| compound | space group | functional | static dielectric constant |
|---|---|---|---|
| HgScAlSe4 | I-4 | ML-DFT (r2SCAN) | 11.8 |
| InV3O9 | Cc | ML-DFT (r2SCAN) | 8.2 |
| NbV6Zn3CuO21 | P42/mnm | ML-DFT (r2SCAN) | 17.2 |
| tetragonal BLiO4Ti | I-4 | ML-DFT (r2SCAN) | 7.9 |
| tetragonal Bi4O12Ti3 | - | ML-DFT (r2SCAN) | 173 |
| monoclinic Ag2Mg3N7P5S6 | C2 | ML-DFT (r2SCAN) | 8.8 |
| tetragonal AgHg2S4Sc | I-42m | ML-hybrid DFT (HSE06) | 13.4 |
| triclinic MgO8V4 | P1 | ML-r²SCAN+U and HSE06 | 14.6 |